Estimates, from a fitted model

# ML-estimated bandgap [eV]; ML-estimated volume per atom [Å³]; ML-estimated compression modulus [GPa]; ML-estimated characteristic Debye temperature [kelvin]; ML-estimated thermal conductivity [W m⁻¹ K⁻¹]
SmGaO3 (Pna21): 4.94, 11.63, 180, 503, 4.38
TiTe0.25W0.75O4: 1.73, 13.35, 100, 391, 2.17
Y8CrS13Cl: 1.74, 21.5, 75, 326, 1.28
Cu3YCs2Se4: 1.82, 25.5, 37, 204, 0.72
KNb0.67Ta0.33O3: 3.18, 13.01, 150, 483, 5.2
SnPrKSe4: 1.93, 30.8, 22, 166, 0.83
Cs2Se2Zn: 3.50, 36.2, 19, 140, 0.72
Ag0.123Cu1.927Mn0.98Sn0.99Se4: 1.22, 23.9, 56, 218, 1.90
Cl3O6WY3 (P63/m, #176): 3.71, 14.39, 110, 377, 1.85
Nb2SrCs2Se11: 1.46, 30.8, 18, 157, 0.54
BiEuS2O (P4/nmm, #129): 0.98, 21.3, 72, 228, 1.56
Al2HgTe4: 1.79, 31.3, 33, 182, 1.18
Sr0.9Pr0.1ZrO3: 5.56, 13.91, 150, 538, 3.29
YCs3Br6: 5.38, 42.3, 13, 121, 0.52
AlTiSr2O6: 3.46, 11.35, 170, 603, 6.2
Mg2Ge0.5Si0.5: 0.75, 21.5, 54, 521, 4.09
SrLu2O6: 4.57, 13.26, 120, 368, 2.90
Ge0.9Sn0.1Sb4Te7: 0.37, 31.1, 36, 172, 0.74
Ta3LaBa3S12: 1.70, 24.6, 49, 237, 0.64
KSbTe2: 0.50, 35.5, 24, 163, 0.80
Ta6VSb3O25: 3.47, 13.40, 130, 418, 2.63
Zn0.38Mg0.62WO4: 4.07, 11.02, 160, 414, 3.05
Pt2K5Te4: 1.16, 34.0, 22, 155, 1.05
CaSb2S6: 1.71, 23.7, 36, 241, 1.65